Estimated by a model fitted to DFT

We ran surrogate r2SCAN+rVV10 on P63/mmc Ru2B3(10-12) on Pm-3m PbTiO3(100) (remark: this method failed a lab check: work of separation) and found that its work of separation is 2.44 J/m2.
We ran surrogate r2SCAN+rVV10 on Rh (001) in contact with Al-terminated 211 MAX-structured Ta2AlC (0001) (remark: this method has passed no lab check, and failed one on pairs that react) and found that its work of separation is 5.67 J/m2.
When hexagonal BN (0001) deposited on rhombohedral ZnTiO3 (0001) is calculated with surrogate r2SCAN+rVV10, the work of separation is 0.51 J/m2.
When Fe (110) in contact with orthorhombic perovskite-structured NaTaO3 (120) is calculated with surrogate r2SCAN+rVV10 (remark: this method failed a lab check: a work of adhesion's change between two substrates), the work of separation is 1.07 J/m2.
When Fm-3m Al(100) on Pnma ZrPtGe(100) is calculated with surrogate r2SCAN+rVV10, the work of separation is 3.2 J/m2.
We ran surrogate r2SCAN+rVV10 on cubic CoSi (111) deposited on rhombohedral RbNdO2 (0001) (remark: this method failed a lab check: work of separation) and found that its work of separation is 0.69 J/m2.
When orthorhombic Cu2SnTe3 (121) deposited on TiSi2 (010) (Fddd) is calculated with surrogate r2SCAN+rVV10, the work of separation is 1.52 J/m2.
When cubic CsBr (110) deposited on cubic Na3OCl (110) is calculated with surrogate r2SCAN+rVV10, the work of separation is 0.55 J/m2.
We ran surrogate r2SCAN+rVV10 on tetragonal Nb3Si2 (111) deposited on orthorhombic FeAl3Si2 (100) and found that its work of separation is 3.37 J/m2.
We ran surrogate r2SCAN+rVV10 on orthorhombic Nb3B4 (001) deposited on hexagonal Ti2GaN (10-10) and found that its work of separation is 3.26 J/m2.
We ran surrogate r2SCAN+rVV10 on tetragonal Pa (110) deposited on cubic YPt2 (111) and found that its work of separation is 4.6 J/m2.
We ran surrogate r2SCAN+rVV10 on cubic HoAs (100) deposited on monoclinic CuAl (10-1) and found that its work of separation is 1.66 J/m2.
When rhombohedral Bi (0001) deposited on trigonal BaMg2P2 (0001) is calculated with surrogate r2SCAN+rVV10 (remark: this method failed a lab check: work of separation), the work of separation is 0.54 J/m2.
When trigonal Sm2O2S (01-11) deposited on cubic ZrO2 (111) is calculated with surrogate r2SCAN+rVV10, the work of separation is 1.18 J/m2.
We ran surrogate r2SCAN+rVV10 on cubic ErMg (111) deposited on cubic ScNiBi (110) (remark: this method failed a lab check: work of separation) and found that its work of separation is 2.21 J/m2.
When rhombohedral PtCoO2 (0001) deposited on tetragonal LaOBr (001) is calculated with surrogate r2SCAN+rVV10 (remark: this method failed a lab check: work of separation), the work of separation is 1.15 J/m2.